A fitted model's guesses for possibly hypothetical materials (not first-principles results).

## Na₂Li₂GeTe₄ (#42)
ML-r²SCAN with spin–orbit coupling results
r2SCAN gap with the coupling: 0.71 eV

## Tl₃GeF₇ (#8)
ML-r²SCAN with spin–orbit coupling results
r2SCAN gap with the coupling: 3.61 eV

## Ba₄Se₃S (#31)
ML-r²SCAN with spin–orbit coupling results
r2SCAN gap with the coupling: 2.43 eV

## NiWO₄ (#52)
ML-r²SCAN with spin–orbit coupling results
r2SCAN gap with the coupling: 2.20 eV

## C₉H₉F₃N₂O₃S (#4)
ML-r²SCAN with spin–orbit coupling results
r2SCAN gap with the coupling: 3.83 eV

## Ba4Al6WO16 (I-43m)
ML-r²SCAN with spin–orbit coupling results
r2SCAN gap with the coupling: 4.19 eV

## YPTeSe₃ (#2)
ML-r²SCAN with spin–orbit coupling results
r2SCAN gap with the coupling: 0.86 eV

## C₂H₈AuBrN₄S₂ (#15)
ML-r²SCAN with spin–orbit coupling results
r2SCAN gap with the coupling: 3.01 eV

## K₅Na₂Li₃Te₅ (#59)
ML-r²SCAN with spin–orbit coupling results
r2SCAN gap with the coupling: 2.56 eV

## triclinic CaGe₂O₅
ML-r²SCAN with spin–orbit coupling results
r2SCAN gap with the coupling: 3.47 eV

## Rb₃YBi₂Se₆ (#12)
ML-r²SCAN with spin–orbit coupling results
r2SCAN gap with the coupling: 1.61 eV

## Ca₇TaSnCN₉ (#152)
ML-r²SCAN with spin–orbit coupling results
r2SCAN gap with the coupling: 2.13 eV

## Li₂Ca₂Sn₂O₇ (#2)
ML-r²SCAN with spin–orbit coupling results
r2SCAN gap with the coupling: 3.61 eV

## BaHgSiS₄ (#40)
ML-r²SCAN with spin–orbit coupling results
r2SCAN gap with the coupling: 2.53 eV

## BiGa₂LaO₆ (#15)
ML-r²SCAN with spin–orbit coupling results
r2SCAN gap with the coupling: 3.08 eV

## RaPtTeO₆ (#2)
ML-r²SCAN with spin–orbit coupling results
r2SCAN gap with the coupling: 2.31 eV

## Li2ZrTeSe2 (C2/m)
ML-r²SCAN with spin–orbit coupling results
r2SCAN gap with the coupling: 0.69 eV

## Ba4GeBr4 (C2/m)
ML-r²SCAN with spin–orbit coupling results
r2SCAN gap with the coupling: 0.54 eV

## NaBa₂AcSe₄ (#10)
ML-r²SCAN with spin–orbit coupling results
r2SCAN gap with the coupling: 1.86 eV

## Se₃P₁₁ (#8)
ML-r²SCAN with spin–orbit coupling results
r2SCAN gap with the coupling: 1.06 eV

## AgIn₅S₈ (#36)
ML-r²SCAN with spin–orbit coupling results
r2SCAN gap with the coupling: 0.85 eV

## Ca₂Si₂GeTe₇O (#81)
ML-r²SCAN with spin–orbit coupling results
r2SCAN gap with the coupling: 0.79 eV

## BaSc₂Si₃O₁₀ (#11)
ML-r²SCAN with spin–orbit coupling results
r2SCAN gap with the coupling: 5.42 eV

## Cs₂KAsS₄ (#12)
ML-r²SCAN with spin–orbit coupling results
r2SCAN gap with the coupling: 2.46 eV